Values estimated by a neural network for real and hypothetical materials (not calculations).

1. FeRhIrPd (001) surface (space group P4mm): ML-r²SCAN work function φ 4.82 eV
2. amorphous Sb34Hf21S45: ML-r²SCAN (remark: a learned potential made the glass) static dielectric constant 24.1
3. Sr4TiO6 (space group R-3c): ML-r²SCAN G 57 GPa
4. F-43m TiCoSb(100) on Fdd2 Ag2O3(010): ML-r²SCAN+rVV10 (remark: this method failed a lab check) work of separation (WoS) 6.00 J m⁻²
5. film of TiSe(101̄0) on Cs₂S₃(110): ML-r²SCAN+rVV10 with HSE06 band edges (remark: this method failed a lab check) Ec − EF at the interface 1.48 eV
6. W(110) in contact with monoclinic tungsten trioxide-structured WO₃(1̄01): ML-r²SCAN+rVV10 with HSE06 band edges Ec − EF at the interface -0.09 eV
7. AlP0.375Sb0.625/In0.3125Al0.4375Ga0.25As on InP(001): ML-HSE06 with spin–orbit coupling (remark: this method failed a lab check) valence band offset of AlP₀.₃₇₅Sb₀.₆₂₅ with respect to In₀.₃₁₂₅Al₀.₄₃₇₅Ga₀.₂₅As 0.20 eV
8. Ni₂Ga₂N (101) surface (space group P4̄m2): ML-r²SCAN γ_surf 1.11 J m⁻²
9. SrBeAlSiAs (space group P1): ML-r²SCAN formation energy per atom -0.52 eV/atom
10. NaSr₂SbO (space group P4/mmm): ML-HSE06 predicted Eg 0.96 eV
11. In₀.₁₈₇₅Al₀.₁₂₅Ga₀.₆₈₇₅As₀.₃₇₅P₀.₆₂₅/Al₀.₂₅Ga₀.₇₅As₀.₆₂₅Sb₀.₃₇₅ heterojunction, coherently strained to (001)-oriented InAs: ML-HSE06 with spin–orbit coupling (remark: this method failed a lab check) valence band offset of In₀.₁₈₇₅Al₀.₁₂₅Ga₀.₆₈₇₅As₀.₃₇₅P₀.₆₂₅ with respect to Al₀.₂₅Ga₀.₇₅As₀.₆₂₅Sb₀.₃₇₅ -0.23 eV
12. Ba2ThSe4 (space group Pbam): ML-r²SCAN ε∞ (r2SCAN) 5.45
13. GdAmV2O8 (space group I-4m2), temperature: 300: ML-r²SCAN direction-averaged phonon thermal conductivity of the isotopically pure crystal at 300 K from the Boltzmann transport equation with r2SCAN 4.8 W/(m·K)
14. Sr₃Rh gate electrode on SiO₂: ML-r²SCAN (remark: a learned potential made the glass) unrelaxed work of separation 2.43 J m⁻²
15. ScMoTi (space group Imma): ML-r²SCAN G 35.7 GPa
16. Ti₈N (space group P2/m): ML-r²SCAN predicted Eg 0.00 eV